# Values estimated by a neural network for possibly hypothetical materials (not simulated directly)

* BaCaF4 (No. 36): ML-r²SCAN+rVV10 (remark: without LO-TO splitting) highest phonon wavenumber at q = 0 (without LO–TO splitting) 453 cm-1
* Na2Mg3F8 (No. 63): ML-r²SCAN and r²SCAN+rVV10 static dielectric constant ε0 5.58